Machine-learning estimates, not calculations

Compound	Functional	Remark	Work of separation W$_{sep}$ [J/m²]
SiC$_{2}$N$_{4}$(110) on top of NaCl(110)	ML-estimated r²SCAN+rVV10	-	0.4
Pa-3 PdSb2(100) on P42/mnm SnO2(110)	ML-estimated r²SCAN+rVV10	this method failed a lab check: work of separation	1.1
MoSi$_{2}$(101) on top of TaTe$_{4}$(100)	ML-estimated r²SCAN+rVV10	-	1
C2/m CuAl(001) on R-3m HgIn(10-14)	ML-estimated r²SCAN+rVV10	-	2
RuAl(110) on top of ZnTiO$_{3}$(10-14)	ML-estimated r²SCAN+rVV10	this method failed a lab check: work of separation	1.7
LaPt$_{2}$(110) on top of V(110)	ML-estimated r²SCAN+rVV10	-	3.8
CoSi$_{2}$(110) on top of Pt$_{2}$Si$_{3}$(0001)	ML-estimated r²SCAN+rVV10	-	2.8
K$_{2}$SO$_{4}$(100) on top of BiNbO$_{4}$(010)	ML-estimated r²SCAN+rVV10	-	0.6